monoclinic Cs4Ge2N6Sr3 (C2/m, no. 12) by ML-DFT-r2SCAN → electron polaron mass 0.47 m_e
Ba2Bi2Se7O12 (P63mc) by ML-r2SCAN+rVV10 and r2SCAN → electron polaron mass 2.59 m_e
trigonal Bi2KLaS5 (P321, no. 150) by ML-r2SCAN+rVV10 and r2SCAN → electron polaron mass 0.65 m_e
cubic Cl6Cs2LuNa (Fm-3m, no. 225) by ML-r2SCAN+rVV10 and r2SCAN → electron polaron mass 3.67 m_e
orthorhombic ordered Sr0.5Ca0.5ZrO3 (Pmc2_1, no. 26) by ML-DFT-r2SCAN → electron polaron mass 1.46 m_e
Pb5I3Br3O2 (C2/m) by ML-r2SCAN+rVV10 and r2SCAN → electron polaron mass 0.84 m_e
tetragonal Ca2S4TeZn3 (I-4m2, no. 119) by ML-r2SCAN+rVV10 and r2SCAN → electron polaron mass 0.355 m_e
monoclinic Ag2Ga6Se11Tl2 (Cc, no. 9) by ML-r2SCAN+rVV10 and r2SCAN → electron polaron mass 0.67 m_e
monoclinic AgCsGa2Se2Te2 (C2, no. 5) by ML-r2SCAN+rVV10 and r2SCAN → electron polaron mass 0.251 m_e
Ba2Ga2O5 (Pbca) by ML-DFT-r2SCAN → electron polaron mass 0.62 m_e
orthorhombic Rb2Se3Zr (Cmcm, no. 63) by ML-DFT-r2SCAN → electron polaron mass 1.24 m_e
monoclinic H3ILi4O3 (P2_1/m, no. 11) by ML-DFT-r2SCAN → electron polaron mass 0.82 m_e
orthorhombic O17Sn15Ti (Pmm2, no. 25) by ML-r2SCAN+rVV10 and r2SCAN → electron polaron mass 0.73 m_e
cubic Ba2CeGeO6 (Fm-3m, no. 225) by ML-DFT-r2SCAN → electron polaron mass 13.8 m_e
CuZr2O5 (Cmmm) by ML-DFT-r2SCAN → electron polaron mass 4.4 m_e
hexagonal FO3PbSbZn (P-6, no. 174) by ML-DFT-r2SCAN → electron polaron mass 1.79 m_e
rhombohedral CaO6PdTb2 (R-3, no. 148) by ML-DFT-r2SCAN → electron polaron mass 10.1 m_e
orthorhombic Ag2CdGeO4 (Pmn2_1, no. 31) by ML-DFT-r2SCAN → electron polaron mass 0.281 m_e
rhombohedral CdCl6Rb4 (R-3c, no. 167) by ML-r2SCAN+rVV10 and r2SCAN → electron polaron mass 1.14 m_e
tetragonal AlGa2O6Ru (I4/mmm, no. 139) by ML-DFT-r2SCAN → electron polaron mass 4.4 m_e
orthorhombic Ru2SrTe5 (Pmn2_1, no. 31) by ML-DFT-r2SCAN → electron polaron mass 1.09 m_e
orthorhombic CsLuTe3Zn (Cmcm, no. 63) by ML-r2SCAN+rVV10 and r2SCAN → electron polaron mass 0.65 m_e
Pt2Ga2O7 (Fd-3m) by ML-DFT-r2SCAN → electron polaron mass 1.28 m_e
orthorhombic InLuO3 (Pnma, no. 62) by ML-DFT-r2SCAN → electron polaron mass 0.56 m_e
triclinic Ru3SrTe8 (P-1, no. 2) by ML-DFT-r2SCAN → electron polaron mass 0.95 m_e
monoclinic InS2 (P2_1, no. 4) by ML-r2SCAN+rVV10 and r2SCAN → electron polaron mass 0.361 m_e
triclinic AlS2 (P-1, no. 2) by ML-r2SCAN+rVV10 and r2SCAN → electron polaron mass 0.77 m_e
monoclinic Ba2Nb2O7 (C2/m, no. 12) by ML-DFT-r2SCAN → electron polaron mass 1.56 m_e
SrIn14Sb6Te2S29 (P21) by ML-r2SCAN+rVV10 and r2SCAN → electron polaron mass 0.77 m_e
hexagonal ClORb3 (P6_3/mmc, no. 194) by ML-r2SCAN+rVV10 and r2SCAN → electron polaron mass 0.85 m_e
BiAsS3 (R-3m) by ML-r2SCAN+rVV10 and r2SCAN → electron polaron mass 0.312 m_e
monoclinic AlO2 (P2_1/c, no. 14) by ML-r2SCAN+rVV10 and r2SCAN → electron polaron mass 6.3 m_e